YNi₂(111)/BiScO₃(010) was studied in ML-r2SCAN+rVV10 (remark: this method failed a lab check), where its work of separation equals 3.5 J/m².